{"compound": "BaNbO₃ (110)/Ba₂ZnSb₂ (010) stack", "method": "ML-r2SCAN+rVV10 with HSE06 band edges", "remark": "this method failed a lab check", "n-SBH [eV]": 0.15}